Approximate values from a learned model for known or invented materials (not calculations).

We ran ML-r2SCAN+rVV10 with HSE06 band edges on Sb(0001) on HfSiO4(100) (zircon structure) and found that its Schottky barrier height for electrons is 2.67 eV. We ran ML-DD-RSH-CAM on lithium replacing beryllium in ScBeRbO3 in P21/m (remark: further charges may be stable) and found that its ε(0/−) − E_v is 2.28 eV.